Q: What does ML-DFT-r2SCAN give for NbAlSi25C23N5 [P-1]?
A: The average electron effective mass is 0.8 mₑ.

Task: estimate the ML-DFT-r2SCAN result for TiNb(PO₄)₃ [#161].
Answer: average electron effective mass 5 mₑ

Task: estimate the ML-r2SCAN+rVV10 result for Rb₂AgGaBr₆ [#164].
Answer: average electron effective mass 0.4 mₑ

Task: estimate the ML-r2SCAN+U result for RhTiCl₆ [#5].
Answer: average electron effective mass 7 mₑ

Q: What does ML-r2SCAN+U give for TlIn₂MoF₈ [#12]?
A: The average electron effective mass is 0.7 mₑ.

Task: estimate the ML-DFT-r2SCAN result for Zr₃MoN₆ [#62].
Answer: average electron effective mass 1.2 mₑ

Task: estimate the ML-DFT-r2SCAN result for CuRh₃F₉ [#9].
Answer: average electron effective mass 13 mₑ

Task: estimate the ML-r2SCAN+rVV10 result for Ni₄Sn₉PbW₂O₃₀ [#15].
Answer: average electron effective mass 0.4 mₑ